Fe₃Sn/amorphous Al₂O₃ gate stack / ML-r²SCAN (remark: a learned potential made the glass; this method failed a lab check) / effective work function of the metal on the dielectric 4.54 eV
largely disordered Ba₃Ti/amorphous Al₂O₃ gate stack, with 7 O/nm² at the interface / ML-r²SCAN (remark: a learned potential made the glass; this method failed a lab check) / effective work function of the metal on the dielectric 3.03 eV
crystalline Mo₃TiN₄/amorphous Al₂O₃ gate stack / ML-r²SCAN (remark: a learned potential made the glass; this method failed a lab check) / effective work function of the metal on the dielectric 3.62 eV
largely disordered TiZr/amorphous HfO₂ gate stack / ML-r²SCAN (remark: a learned potential made the glass; this method failed a lab check) / effective work function of the metal on the dielectric 3.58 eV
NbY/amorphous SiO₂ gate stack / ML-r²SCAN (remark: a learned potential made the glass; this method failed a lab check) / effective work function of the metal on the dielectric 3.18 eV
Pd3Re on amorphous SiO2 / ML-r²SCAN (remark: a learned potential made the glass; this method failed a lab check) / effective work function of the metal on the dielectric 4.50 eV
Ta₃Ti/amorphous HfO₂ gate stack, with 4.5 O/nm² at the interface / ML-r²SCAN (remark: a learned potential made the glass; this method failed a lab check) / effective work function of the metal on the dielectric 3.81 eV
Au₃Tc/amorphous Al₂O₃ gate stack / ML-r²SCAN (remark: a learned potential made the glass; this method failed a lab check) / effective work function of the metal on the dielectric 4.83 eV
crystalline ZrAlC₂/amorphous ZrO₂ gate stack / ML-r²SCAN (remark: a learned potential made the glass; this method failed a lab check) / effective work function of the metal on the dielectric 3.66 eV
Y₃Pt/amorphous SiO₂ gate stack / ML-r²SCAN (remark: a learned potential made the glass; this method failed a lab check) / effective work function of the metal on the dielectric 3.18 eV
Sb₃Ru/amorphous SiO₂ gate stack / ML-r²SCAN (remark: a learned potential made the glass; this method failed a lab check) / effective work function of the metal on the dielectric 4.50 eV
crystalline Hf3Zr on amorphous ZrO2 with 7 O/nm² between them / ML-r²SCAN (remark: a learned potential made the glass; this method failed a lab check) / effective work function of the metal on the dielectric 3.49 eV
crystalline Pd₃V/amorphous HfO₂ gate stack / ML-r²SCAN (remark: a learned potential made the glass; this method failed a lab check) / effective work function of the metal on the dielectric 4.54 eV
crystalline Ag3Cu on amorphous ZrO2 with 2 O/nm² between them / ML-r²SCAN (remark: a learned potential made the glass; this method failed a lab check) / effective work function of the metal on the dielectric 5.10 eV
crystalline TaAlC₂/amorphous ZrO₂ gate stack, with 4.5 O/nm² at the interface / ML-r²SCAN (remark: a learned potential made the glass; this method failed a lab check) / effective work function of the metal on the dielectric 3.74 eV
Ta3Bi on amorphous HfO2 with 4.5 O/nm² between them / ML-r²SCAN (remark: a learned potential made the glass; this method failed a lab check) / effective work function of the metal on the dielectric 4.03 eV
AlBa/amorphous HfSiO₄ gate stack, with 4.5 O/nm² at the interface / ML-r²SCAN (remark: a learned potential made the glass; this method failed a lab check) / effective work function of the metal on the dielectric 3.60 eV
crystalline BiTaC₂/amorphous ZrO₂ gate stack / ML-r²SCAN (remark: a learned potential made the glass; this method failed a lab check) / effective work function of the metal on the dielectric 4.32 eV
Pd₃Mo/amorphous ZrO₂ gate stack, with 7 O/nm² at the interface / ML-r²SCAN (remark: a learned potential made the glass; this method failed a lab check) / effective work function of the metal on the dielectric 5.54 eV
crystalline Mo3ZrN4 on amorphous Al2O3 / ML-r²SCAN (remark: a learned potential made the glass; this method failed a lab check) / effective work function of the metal on the dielectric 3.43 eV
Cr₃Hf/amorphous ZrO₂ gate stack / ML-r²SCAN (remark: a learned potential made the glass; this method failed a lab check) / effective work function of the metal on the dielectric 3.86 eV
Rh3Al on amorphous Al2O3 / ML-r²SCAN (remark: a learned potential made the glass; this method failed a lab check) / effective work function of the metal on the dielectric 4.62 eV
crystalline Y₃Hf/amorphous Al₂O₃ gate stack / ML-r²SCAN (remark: a learned potential made the glass; this method failed a lab check) / effective work function of the metal on the dielectric 3.31 eV
crystalline Ti₃MoN₄/amorphous HfSiO₄ gate stack, with 2 O/nm² at the interface / ML-r²SCAN (remark: a learned potential made the glass; this method failed a lab check) / effective work function of the metal on the dielectric 4.77 eV
Ru₃Sr/amorphous ZrO₂ gate stack / ML-r²SCAN (remark: a learned potential made the glass; this method failed a lab check) / effective work function of the metal on the dielectric 3.56 eV
crystalline AuRu/amorphous HfO₂ gate stack / ML-r²SCAN (remark: a learned potential made the glass; this method failed a lab check) / effective work function of the metal on the dielectric 4.90 eV
Sb₃Pt/amorphous ZrO₂ gate stack, with 7 O/nm² at the interface / ML-r²SCAN (remark: a learned potential made the glass; this method failed a lab check) / effective work function of the metal on the dielectric 5.22 eV
CaAu/amorphous HfSiO₄ gate stack, with 4.5 O/nm² at the interface / ML-r²SCAN (remark: a learned potential made the glass; this method failed a lab check) / effective work function of the metal on the dielectric 4.03 eV
NbRu on amorphous Al2O3 / ML-r²SCAN (remark: a learned potential made the glass; this method failed a lab check) / effective work function of the metal on the dielectric 4.08 eV
PtY/amorphous HfO₂ gate stack, with 2 O/nm² at the interface / ML-r²SCAN (remark: a learned potential made the glass; this method failed a lab check) / effective work function of the metal on the dielectric 3.61 eV
crystalline NbN/amorphous SiO₂ gate stack / ML-r²SCAN (remark: a learned potential made the glass; this method failed a lab check) / effective work function of the metal on the dielectric 3.53 eV
LaTa/amorphous SiO₂ gate stack / ML-r²SCAN (remark: a learned potential made the glass; this method failed a lab check) / effective work function of the metal on the dielectric 3.10 eV